Surrogate-model predictions

NaCl (100) with a Rh (111) overlayer
functional: ML-r2SCAN+rVV10
remark: this method failed a lab check: work of separation
work of separation (WoS): 0.55 J/m²

Cmcm Fe3Al2Si4(010) on Fm-3m RbI(110)
functional: ML-r2SCAN+rVV10
remark: this method failed a lab check: work of separation
work of separation (WoS): 0.46 J/m²

Al (100) with an Ac (100) overlayer
functional: ML-r2SCAN+rVV10
work of separation (WoS): 2.07 J/m²

InSe (0001) [P-6m2] with a Ti₂Se (100) overlayer
functional: ML-r2SCAN+rVV10
remark: this method failed a lab check: work of separation
work of separation (WoS): 1.61 J/m²

TiAl₃ (101) with a PrCd (100) overlayer
functional: ML-r2SCAN+rVV10
work of separation (WoS): 2.6 J/m²

InP (100) with a FeAl₃Si₂ (001) overlayer
functional: ML-r2SCAN+rVV10
remark: this method failed a lab check: work of separation
work of separation (WoS): 2.34 J/m²

HfB₂ (0001) with a Hf₃AlN (001) overlayer
functional: ML-r2SCAN+rVV10
work of separation (WoS): 6.7 J/m²

Ca₂AsI (10-14) with a BaZnF₄ (010) overlayer
functional: ML-r2SCAN+rVV10
work of separation (WoS): 0.72 J/m²

tetragonal YSi₂ (001) with a Ra (100) overlayer
functional: ML-r2SCAN+rVV10
work of separation (WoS): 1.42 J/m²

CaMg₂As₂ (0001) with a PrPt₂ (111) overlayer
functional: ML-r2SCAN+rVV10
remark: this method failed a lab check: work of separation
work of separation (WoS): 1.77 J/m²

Cmcm FeAl6(100) on I-42m Cu2ZnGeSe4(101)
functional: ML-r2SCAN+rVV10
remark: this method failed a lab check: work of separation
work of separation (WoS): 1.5 J/m²

CaMnO₃ (010) with a Nb (100) overlayer
functional: ML-r2SCAN+rVV10
remark: this method failed a lab check: work of separation
work of separation (WoS): 3.9 J/m²